# Surrogate-model predictions for possibly hypothetical materials (not simulated directly)

With ML-r²SCAN, we obtain for the (211) surface of Zr2Ge (I4/mcm) a work function Φ of 3.99 eV.
Calculations on the Nd3NbSb5 (10-10) surface (P6_3/mcm) with ML-r²SCAN yield a work function Φ of 3.44 eV.
With ML-r²SCAN, we obtain for the SrZn4Ge3 (001) surface (P4/mmm) a work function Φ of 2.77 eV.
With ML-GGA-PBEsol, we obtain for the (103) surface of MgAgPdPtAu (I4/mmm) a work function Φ of 4.56 eV.
With ML-r²SCAN, we obtain for the HfMnRh4Ga2 (103) surface (Immm) a work function Φ of 4.29 eV.
With ML-r²SCAN, we obtain for the Sr3ZnGe2 (210) surface (Pnma) a work function Φ of 2.96 eV.
Calculations on the (001) surface of Mg6Sc8Ga2N7O (Pnma) with ML-r²SCAN yield a work function Φ of 3.29 eV.
With ML-r²SCAN+rVV10, we obtain for the manganese monosilicide (401) surface (P2_13) a work function Φ of 4.49 eV.